Estimates from a network trained on simulations for real and hypothetical materials

We ran ML-r2SCAN+U on Zn and Co on each other's sites in ZnCoO3 [Pnma] (charge: 0) and found that its energy to exchange two nearby atoms is 1.08 eV.